Surrogate-model predictions

| Crystal | Functional | Remark | Work per unit area to separate the interface into two free surfaces [J/m^2] |
|---|---|---|---|
| MoB(001)/Ca₃VN₃(001) stack | ML-predicted r2SCAN+rVV10 | this method failed a lab check: work of separation | 2.36 |